# ML estimates for known or invented materials

When K<sub>2</sub>LiUSe<sub>4</sub> (P2/m, No. 10) is calculated with ML-r²SCAN+rVV10 shifted to the HSE06 gap, the onset of direct absorption at 1 per μm is 2.1 eV. When RbTl<sub>2</sub>ScF<sub>6</sub> (Fmm2, No. 42) is calculated with ML-r²SCAN shifted to the HSE06 gap + SOC, the onset of direct absorption at 1 per μm is 5.2 eV. We ran ML-r²SCAN shifted to the HSE06 gap on FrRbZnS<sub>2</sub> (I-4m2, No. 119) and found that its onset of direct absorption at 1 per μm is 3.0 eV. When RbSr(HF<sub>2</sub>)F<sub>4</sub> (P-1, No. 2) is calculated with ML-r²SCAN shifted to the HSE06 gap, the onset of direct absorption at 1 per μm is 5.3 eV. When Sc<sub>2</sub>NF<sub>3</sub> (R-3m, No. 166) is calculated with ML-r²SCAN+rVV10 shifted to the HSE06 gap, the onset of direct absorption at 1 per μm is 4.2 eV. We ran ML-r²SCAN+U shifted to the HSE06 gap on GaCrF<sub>6</sub> (Fm-3m, No. 225) and found that its onset of direct absorption at 1 per μm is 6.2 eV. When Sc2S2BrI (Pmn21) is calculated with ML-r²SCAN+rVV10 shifted to the HSE06 gap, the onset of direct absorption at 1 per μm is 3.0 eV. We ran ML-r²SCAN shifted to the HSE06 gap on Cd<sub>2</sub>AlCr<sub>3</sub>S<sub>8</sub> (P1, No. 1) and found that its onset of direct absorption at 1 per μm is 2.7 eV. We ran ML-r²SCAN shifted to the HSE06 gap on Li<sub>3</sub>Mn<sub>2</sub>PaS<sub>6</sub> (C2/m, No. 12) and found that its onset of direct absorption at 1 per μm is 2.6 eV. When BaCu2F8 (C2) is calculated with ML-r²SCAN+U shifted to the HSE06 gap, the onset of direct absorption at 1 per μm is 3.3 eV. When Li<sub>12</sub>CuC<sub>4</sub>I<sub>4</sub> (Pm, No. 6) is calculated with ML-r²SCAN+rVV10 shifted to the HSE06 gap, the onset of direct absorption at 1 per μm is 1.9 eV. We ran ML-r²SCAN+rVV10 shifted to the HSE06 gap on CsPbYCl<sub>6</sub> (P312, No. 149) and found that its onset of direct absorption at 1 per μm is 5.5 eV. When indium tellurate (Pnnm, No. 58) is calculated with ML-r²SCAN shifted to the HSE06 gap, the onset of direct absorption at 1 per μm is 4.0 eV. When ordered Ca<sub>3</sub>Al<sub>0.25</sub>Ga<sub>1.75</sub>Sb<sub>0.5</sub>As<sub>3.5</sub> (C2/c, No. 15) is calculated with ML-r²SCAN+rVV10 shifted to the HSE06 gap, the onset of direct absorption at 1 per μm is 1.4 eV. We ran ML-r²SCAN+rVV10 shifted to the HSE06 gap on BaCaMgSbAs (Cm, No. 8) and found that its onset of direct absorption at 1 per μm is 1.7 eV. When Zn<sub>3</sub>GeTe<sub>5</sub> (P1, No. 1) is calculated with ML-r²SCAN+rVV10 shifted to the HSE06 gap, the onset of direct absorption at 1 per μm is 1.4 eV. When Ca<sub>5</sub>As<sub>2</sub>OS (P4/mmm, No. 123) is calculated with ML-r²SCAN+rVV10 shifted to the HSE06 gap, the onset of direct absorption at 1 per μm is 2.1 eV. When Sr3AcSb2As (Immm) is calculated with ML-r²SCAN+rVV10 shifted to the HSE06 gap, the onset of direct absorption at 1 per μm is 1.3 eV. When CNSOF<sub>5</sub> (P-1, No. 2) is calculated with ML-r²SCAN shifted to the HSE06 gap, the onset of direct absorption at 1 per μm is 6.5 eV. We ran ML-r²SCAN shifted to the HSE06 gap on Sr<sub>4</sub>Nb<sub>2</sub>AgAuS<sub>10</sub> (P-1, No. 2) and found that its onset of direct absorption at 1 per μm is 1.5 eV. When thallium gallium disulfide (I4/mcm, No. 140) is calculated with ML-r²SCAN shifted to the HSE06 gap + SOC, the onset of direct absorption at 1 per μm is 2.0 eV. When KNa2NbS4 (P21/c) is calculated with ML-r²SCAN shifted to the HSE06 gap, the onset of direct absorption at 1 per μm is 3.4 eV. When ordered Ba<sub>0.5</sub>Sr<sub>0.5</sub>BiO<sub>2</sub>F (Amm2, No. 38) is calculated with ML-r²SCAN shifted to the HSE06 gap, the onset of direct absorption at 1 per μm is 3.3 eV. We ran ML-r²SCAN shifted to the HSE06 gap on Li<sub>6</sub>MoP<sub>4</sub> (P4<sub>2</sub>/nmc, No. 137) and found that its onset of direct absorption at 1 per μm is 1.5 eV.